Learned estimates of DFT results for known or invented materials (not first-principles results)

AgGaSe4Zn2 (I-42m, #121), Se-site F (F_Se)
functional: ML-HSE06 hybrid DFT
remark: further charges may be stable
charge-state transition level (+/0) referenced to the VBM: 1.61 eV

CdF6Sn (R-3, #148), F-site O (O_F)
functional: ML-HSE06 hybrid DFT
remark: further charges may be stable
charge-state transition level (+/0) referenced to the VBM: 1.51 eV

Ba3ZnNb2O9 (P-3m1), Ta on Nb's site
functional: ML-r2SCAN with HSE06 band edges
remark: further charges may be stable
charge-state transition level (+/0) referenced to the VBM: 0.73 eV

Y2Mo4O15 (P21/c), interstitial H
functional: ML-DD-RSH-CAM
remark: further charges may be stable
charge-state transition level (+/0) referenced to the VBM: 4.67 eV

orthorhombic AlO3Y, Y antisite on the Al site (Y_Al)
functional: ML-r2SCAN with HSE06 band edges
remark: further charges may be stable
charge-state transition level (+/0) referenced to the VBM: 0.86 eV

Ba2CeTiO6 (Pmc21), Ga on Ba's site
functional: ML-r2SCAN with HSE06 band edges
remark: further charges may be stable
charge-state transition level (+/0) referenced to the VBM: 2.81 eV

Zr3Sn2Se8 (C2/m), Zr on Sn's site
functional: ML-r2SCAN+rVV10 with HSE06 band edges
remark: further charges may be stable
charge-state transition level (+/0) referenced to the VBM: 0.89 eV

BaS3Zr (Pnma, #62), S-site F (F_S)
functional: ML-r2SCAN+rVV10 with HSE06 band edges
remark: further charges may be stable
charge-state transition level (+/0) referenced to the VBM: 1.80 eV

Ba3ZnPtO6 (R-3c), O vacancy
functional: ML-r2SCAN with HSE06 band edges
remark: further charges may be stable
charge-state transition level (+/0) referenced to the VBM: 1.34 eV

LaO8RbS2 (P2/c, #13), O-site N (N_O)
functional: ML-HSE06 hybrid DFT
remark: further charges may be stable
charge-state transition level (+/0) referenced to the VBM: 1.42 eV

Ag2S4SnZn (I-4, #82), Zn-site Tm (Tm_Zn)
functional: ML-r2SCAN with HSE06 band edges
remark: further charges may be stable; 4f levels left out
charge-state transition level (+/0) referenced to the VBM: 1.60 eV

Sr2InSiP (P21/m), Si on P's site
functional: ML-r2SCAN+rVV10 with HSE06 band edges
remark: further charges may be stable
charge-state transition level (+/0) referenced to the VBM: 0.16 eV

C26H31NO4 (P1, #1), missing N atom (V_N)
functional: ML-HSE06 hybrid DFT
remark: further charges may be stable
charge-state transition level (+/0) referenced to the VBM: 0.56 eV

LaBO3 (R-3c), La vacancy
functional: ML-HSE06 hybrid DFT
remark: further charges may be stable
charge-state transition level (+/0) referenced to the VBM: 0.85 eV

MgGeN2 (Pna21), N vacancy
functional: ML-r2SCAN with HSE06 band edges
remark: further charges may be stable
charge-state transition level (+/0) referenced to the VBM: 2.81 eV

In3GaO6 (Ia-3), In vacancy
functional: ML-r2SCAN with HSE06 band edges
remark: further charges may be stable
charge-state transition level (+/0) referenced to the VBM: 1.32 eV

CdCu2S4Sn (I-42m, #121), Cd-site In (In_Cd)
functional: ML-r2SCAN with HSE06 band edges
remark: further charges may be stable
charge-state transition level (+/0) referenced to the VBM: 1.06 eV

Cu2GeSe4Zn (I-42m, #121), Zn-site Cr (Cr_Zn)
functional: ML-r2SCAN with HSE06 band edges
remark: further charges may be stable
charge-state transition level (+/0) referenced to the VBM: 0.33 eV

orthorhombic Ca2Sn, Ca self-interstitial (Ca_i)
functional: ML-HSE06 hybrid DFT
remark: further charges may be stable
charge-state transition level (+/0) referenced to the VBM: 0.37 eV

O4SnTi (I4_1md, #109), Sn-site Sb (Sb_Sn)
functional: ML-r2SCAN with HSE06 band edges
remark: further charges may be stable
charge-state transition level (+/0) referenced to the VBM: 3.11 eV

BeCu2Se4Si (I-42m, #121), Cu-site Mg (Mg_Cu)
functional: ML-HSE06 hybrid DFT
remark: further charges may be stable
charge-state transition level (+/0) referenced to the VBM: 1.65 eV

AgCdCuS4Si (I-4, #82), S-site F (F_S)
functional: ML-DD-RSH-CAM
remark: further charges may be stable
charge-state transition level (+/0) referenced to the VBM: 2.48 eV

HgO (F-43m), La on Hg's site
functional: ML-r2SCAN+rVV10 with HSE06 band edges
remark: further charges may be stable
charge-state transition level (+/0) referenced to the VBM: 0.33 eV

AsGaGe2 (Pmn2_1, #31), As antisite on the Ge site (As_Ge)
functional: ML-r2SCAN with HSE06 band edges
remark: further charges may be stable
charge-state transition level (+/0) referenced to the VBM: 0.82 eV

Cr2ILaO9 (Pbcm, #57), missing O atom (V_O)
functional: ML-HSE06 hybrid DFT
remark: further charges may be stable
charge-state transition level (+/0) referenced to the VBM: 1.67 eV

CrTiNbO6 (P42nm), O vacancy
functional: ML-DD-RSH-CAM
remark: further charges may be stable
charge-state transition level (+/0) referenced to the VBM: 3.69 eV

CaO9Ru2Sr3 (P2_1/c, #14), O-site Cl (Cl_O)
functional: ML-r2SCAN with HSE06 band edges
remark: further charges may be stable
charge-state transition level (+/0) referenced to the VBM: 1.97 eV

H3HfNO3Zn (Pna2_1, #33), N antisite on the O site (N_O)
functional: ML-r2SCAN+rVV10 with HSE06 band edges
remark: further charges may be stable
charge-state transition level (+/0) referenced to the VBM: 0.75 eV

Cu2GaInO4 (P-3m1, #164), In-site Sn (Sn_In)
functional: ML-HSE06 hybrid DFT
remark: further charges may be stable
charge-state transition level (+/0) referenced to the VBM: 1.79 eV

CaO8V2Zr (I-4m2, #119), vanadium-site Ni (Ni_V)
functional: ML-r2SCAN with HSE06 band edges
remark: further charges may be stable
charge-state transition level (+/0) referenced to the VBM: 1.33 eV

N12OP6Zn4 (I-43m, #217), N-site Se (Se_N)
functional: ML-r2SCAN with HSE06 band edges
remark: further charges may be stable
charge-state transition level (+/0) referenced to the VBM: 3.83 eV

brownmillerite Al2Ca2O5, Al-site Ti (Ti_Al)
functional: ML-HSE06 hybrid DFT
remark: further charges may be stable
charge-state transition level (+/0) referenced to the VBM: 3.37 eV